# Approximate values from a learned model for real and hypothetical materials

ML-r2SCAN+U and HSE06 run on SrHf3O8 [C2/m] finished: electronic contribution to the dielectric constant = 3.7
ML-r2SCAN with HSE06 band edges run on film of palladium diantimonide on Cd₂SeTe(110) (remark: this method failed a lab check) finished: Schottky barrier height for electrons = 0.2 eV
ML-r2SCAN+U run on Co₈Ti₇ErPr₁₄O₄₅ [#1] (remark: 4f levels left out) finished: estimated band-gap energy = 1.8 eV
ML-r2SCAN run on Pb₂Cs₂O₃ [#199] finished: shear modulus of elasticity = 12 GPa
ML-r2SCAN+rVV10 run on amorphous Y49Al33Hf18 oxide (remark: a learned potential made the glass) finished: per-atom formation energy = -3.6 eV/atom
ML-r2SCAN+rVV10 run on Ni2ScSbO6 [P21/c] finished: bulk modulus B = 197 GPa
ML-r2SCAN+rVV10 run on C2/m Nb2Se(001) on P42/mnm TiO2(100) (remark: this method failed a lab check) finished: work of separation = 0.9 J m⁻²
ML-r2SCAN run on BaB₂S₄ [#66], at 300 K finished: phonon thermal conductivity of the isotopically pure crystal = 8 W m-1 K-1
ML-r2SCAN run on NaLiNpS3 [Pnma] finished: hole effective mass = 5 m_e
ML-r2SCAN run on La₅Te₃O [#140] finished: bulk modulus B = 58 GPa
ML-r2SCAN+rVV10 run on (110)-oriented HgGa₂Sc₂Te₇ surface [#2] finished: surface energy γ = 0.4 J m⁻²
ML-r2SCAN+rVV10 run on C₂YO₃ [#164] finished: bulk modulus B = 93 GPa
ML-r2SCAN with HSE06's shift run on glassy Si-Al-Zr-O-N (cation ratio Si:Al:Zr = 66:23:11, N/(N+O) = 0.15) (remark: a learned potential made the glass; this method failed a lab check) finished: estimated Tauc gap = 4.8 eV
an ML model of the study of adsorption in HSE06+D4 (starting from r2SCAN's structures) run on NbCoPt [P63/mmc], (0001) surface finished: Cl adsorption energy (HSE06+D4) = -1.8 eV
ML-HSE06 with spin–orbit coupling run on junction between In₀.₆₈₇₅Al₀.₁₂₅Ga₀.₁₈₇₅As₀.₈₇₅Sb₀.₁₂₅ and InₓAl₁₋ₓAs (x = 0.9375) grown on In₀.₁₂₅Ga₀.₈₇₅Sb(110) (remark: this method failed a lab check) finished: valence band offset E_v(In₀.₆₈₇₅Al₀.₁₂₅Ga₀.₁₈₇₅As₀.₈₇₅Sb₀.₁₂₅) − E_v(In₀.₉₃₇₅Al₀.₀₆₂₅As) = 0.1 eV
ML-r2SCAN+rVV10 run on lead sulfide (110) (Fm-3m)/arsenic triselenide (010) (P2₁/c) interface (remark: this method failed a lab check) finished: work of separation = 0.4 J m⁻²
ML-r2SCANh run on Pb₇Pd₃Ba₃Cl₂F₃₀ [#174] finished: estimated band-gap energy = 3.0 eV
ML-r2SCAN run on AgGe6S12 [C2/m] finished: plasma frequency = 1.3 eV
ML-r2SCAN run on film of ditungsten boride on zinc oxide (0001) finished: γ_int = 1.3 J m⁻²
ML-r2SCAN run on I dissolved in Pt at 900 K finished: GB segregation free energy = -1.0 eV
ML-r2SCAN+rVV10 run on InRu₂Sb₅ [#4] finished: bulk modulus B = 105 GPa
ML-r2SCAN run on MgPdAu4 [C2/m] finished: plasma frequency = 6.6 eV
ML-HSE06 run on GeBi₂Te₄ [#166] finished: estimated band-gap energy = 0.9 eV
ML-HSE06 with spin–orbit coupling run on junction between AlAs₁₋ₓSbₓ (x = 0.3125) and Ge₁₋ₓSnₓ (x = 0.03125) grown on Si(001) (remark: this method failed a lab check) finished: conduction band offset E_c(Ge₀.₉₆₈₇₅Sn₀.₀₃₁₂₅) − E_c(AlAs₀.₆₈₇₅Sb₀.₃₁₂₅) = 0.3 eV
ML-HSE06 run on Ca3Al2Ga4Se12 [P2] finished: estimated band-gap energy = 2.9 eV
ML-r2SCAN run on MgV2Rh3 [P4/mmm] (remark: without LO-TO splitting) finished: highest Γ-point phonon frequency = 305 1/cm
ML-r2SCAN+rVV10 run on PrSF(001) (P4/nmm)/aluminum phosphide (110) (F-43m) interface (remark: this method failed a lab check) finished: work of separation = 0.8 J m⁻²
ML-r2SCAN run on Ca dissolved in Al at 800 K finished: GB segregation free energy = -1.1 eV
ML-r2SCAN+rVV10 with HSE06 band edges run on ordered ZnTe₀.₂₅Se₀.₇₅ [#215], point defect Cl_Se (remark: further charges may be stable) finished: (0/-1) CTL above the VBM = 2.2 eV
ML-PBEsol run on W₅Ti₂₅N₂₉ [#83], point defect v_N⁰, N-rich finished: E_f = 0.5 eV
ML-r2SCAN run on InCu₆Cr [#123] finished: bulk modulus B = 134 GPa
ML-r2SCAN+rVV10 run on amorphous B48H25Si13C14 at 2.298 g/cm³ (remark: a learned potential made the glass) finished: Young's modulus = 210 GPa